# Neural-network predictions for real and hypothetical materials (not first-principles results)

When BiTe4Se12 (I4/mmm) is calculated with ML-r²SCAN+U, the ωp is 3.10 eV.
We ran ML-r²SCAN+U on MgScO3 (R-3) and found that its hole effective mass mp* is 4.2 m_e.
When Sr3SiO (Pnma) is calculated with ML-r²SCAN and r²SCAN+rVV10, the electronic contribution to the dielectric constant is 11.6.
We ran ML-r²SCAN+D3 on melt-quenched amorphous Se23Te46Y31 (remark: a learned potential made the glass) and found that its ΔEf is -0.93 eV atom⁻¹.
When MgTiPbO4 (Cmce) (temperature: 300) is calculated with ML-r2SCAN meta-GGA, the isotopically pure average lattice thermal conductivity at 300 K (r2SCAN, BTE) is 3.04 W m⁻¹ K⁻¹.
When the (001) surface of NH4PdCl3 (P-4m2) is calculated with ML-r²SCAN+rVV10, the VBM depth below vacuum is 5.98 eV.
When CsBi2Sb2F13 (P-1) is calculated with ML-r2SCAN meta-GGA (remark: without LO-TO splitting), the highest-frequency Γ mode without LO–TO splitting is 542 cm^-1.
When melt-quenched amorphous B0.7Sc0.3O1.5 is calculated with ML-r²SCAN with HSE06's shift (remark: a learned potential made the glass; this method failed a lab check), the estimated Tauc gap is 6.23 eV.
We ran ML-r2SCAN meta-GGA on an isolated Sr solute atom in columbium (Nb) (Im-3m) and found that its solution energy E_sol (elemental solute reference) is 3.37 eV.
We ran ML-r²SCAN+rVV10 on H38C20S2N8O7 (C2) and found that its bulk modulus is 15.0 GPa.
When the point defect La_Ba in BaYKSe3 (Cmcm) is calculated with ML-r²SCAN+rVV10 with HSE06 band edges (remark: further charges may be stable), the (1+/0) charge transition level above the VBM is 2.53 eV.
We ran ML-r²SCAN+rVV10 on La6Ta2TiTe18 (Amm2) and found that its ωp is 3.27 eV.
We ran ML-r²SCAN+rVV10 on Ba5Sb3F (I4/mcm) (remark: without LO-TO splitting) and found that its highest-frequency Γ mode without LO–TO splitting is 232 cm^-1.
When ZrSe3(001)/AlAsO4(01-12) is calculated with ML-r²SCAN+rVV10 with HSE06 band edges, the VBO (ZrSe3 − AlAsO4) is 3.20 eV.
We ran ML-r2SCAN meta-GGA on Ca(AsF6)F (P-1) and found that its static dielectric constant ε0 is 5.98.
We ran ML-r2SCAN meta-GGA on Ag4P2S7 (C2/c) (temperature: 300) and found that its isotopically pure average lattice thermal conductivity at 300 K (r2SCAN, BTE) is 0.43 W m⁻¹ K⁻¹.
We ran ML-r2SCAN meta-GGA on Ti and Pd on each other's sites in Ti2Pd7 (Fmmm) (charge: 0) and found that its energy required to interchange two atoms on nearby lattice sites is 0.86 eV.
When Ba12Ga3AlTe2O24 (Amm2) is calculated with ML-r²SCAN+rVV10, the bulk modulus is 95 GPa.
We ran ML-r²SCAN+U on BaLa2CuO5 (I4cm) and found that its shear modulus is 58 GPa.
We ran ML-r2SCAN meta-GGA on Li2O (I41/amd) (remark: without LO-TO splitting) and found that its highest-frequency Γ mode without LO–TO splitting is 647 cm^-1.
We ran ML-r²SCAN with hybrid band edges on amorphous Ge0.6Sc0.4O1.8 on monolayer MoTe2 (remark: a learned potential made the glass; this method failed a lab check) and found that its CBO (Ge0.6Sc0.4O1.8 − MoTe2) is 0.73 eV.
We ran ML-HSE06 hybrid DFT on NaAl3V2O10 (P1) and found that its estimated band-gap energy is 4.74 eV.
We ran ML-r2SCAN meta-GGA on the (10-2) surface of AuTaTe2 (P21/m) and found that its electron work function is 4.66 eV.
When Al0.0625Ga0.9375As0.375P0.625/In0.5Al0.5P on GaAs0.25P0.75(001) is calculated with ML-HSE06 + spin-orbit coupling (remark: this method failed a lab check), the VBO (Al0.0625Ga0.9375As0.375P0.625 − In0.5Al0.5P) is 0.35 eV.
When CaMg6Y12 (R-3) is calculated with ML-r2SCAN meta-GGA, the formation energy from the elements is 0.01 eV atom⁻¹.
When amorphous As11Si5S73Se11 is calculated with an ML model of a learned potential, the ρ is 2.41 g/cm^3.
We ran ML-r2SCAN meta-GGA on BiTi8Te15 (Pm) and found that its shear modulus is 16.8 GPa.
We ran ML-HSE06 hybrid DFT on MgSbSe (P21/c) and found that its electronic contribution to the dielectric constant is 9.0.
We ran ML-r²SCAN+rVV10 on BiInO2 (R-3m) and found that its ωp is 5.74 eV.
When melt-quenched amorphous SiO2-ZrO2-P2O5 (26.8 mol% ZrO2 and 11.7 mol% P2O5, balance SiO2) is calculated with ML-r²SCAN+rVV10 (remark: a learned potential made the glass), the ρ is 2.89 g/cm^3.
When a (0001) slab of lead nickelate (PbNiO3) (R-3) (from the bulk band edges) is calculated with ML-r²SCAN+U, the VBM depth below vacuum is 6.12 eV.
We ran ML-r²SCAN+rVV10 on the BeO(11−20)/Cu(111) interface (remark: this method failed a lab check) and found that its interfacial work of separation is 0.64 J m⁻².